Estimates, from a fitted model

Columns: ML-estimated zero-frequency dielectric constant; ML-estimated bandgap [electronvolts]; ML-estimated volume modulus [GPa]; ML-estimated formation enthalpy [eV atom⁻¹]
BaScAsO = 21 1.32 65 -2.4
SrTi0.79Nb0.21O3 = 160 3.22 164 -3.4
CeTiNbS6 = 35 0.68 59 -1.6
LiMn(ZnO3)2 = 13 1.72 97 -1.6
Sr4ErB3O10 = 10 5.97 81 -3.3
GdSeIO3 = 9 3.84 47.7 -2.0
BaYNaSi2O7 = 10 6.22 83 -3.3
KMg0.7Zn0.3PO4 = 6.6 6.90 60 -2.7
Sn0.3TePb0.7 = 460 0.12 40.8 -0.35
Eu3Nb2Cl19 = 6.9 2.49 18.0 -1.9
monoclinic ScTa3O9 (C2/c, No. 15) = 35 4.28 174 -3.3
In2SbBr6Cl3 = 12 3.17 13.7 -1.0
ClLiO4Pb4 = 18 2.97 25.0 -1.3
TbYGeO5 = 12 5.24 113 -3.3
Na2SnSO6 = 9 4.53 60 -1.9
Be0.3Ca0.7O = 11 6.65 113 -3.2
La2NiPbO6 = 21 1.67 142 -2.5
Cd2MgWO6 = 20 3.47 146 -2.1
RbHoTe2 = 11 2.38 30.0 -1.6
FeLiSe2 = 14 0.64 32.9 -0.76
La2ZnRuO6 = 23 0.88 158 -2.7
NaYMo2O8 = 11 3.88 86 -2.5
Tb0.2CeTaSi0.8O6 = 21 3.20 136 -3.5
PbLa2O4 = 32 3.47 64 -2.9
Ga2CuO4 = 11 2.66 181 -1.9
orthorhombic Co0.2Pb0.8HfO3 (Pbam, No. 55) = 56 2.84 136 -2.7
Sr4MoP4O = 16 0.94 54 -1.4
Be0.2Mg0.8O = 10 7.81 165 -3.1
K0.93Na0.07CrS2O8 = 6.4 3.27 36.7 -1.9
Ba2HoTa0.7Nb0.3Ce0.018O6.04 = 35 3.99 150 -3.5
orthorhombic KHfSN (Pbcm, No. 57) = 18 2.69 81 -1.6
Li2BrNO3 = 5.4 4.05 23.3 -1.1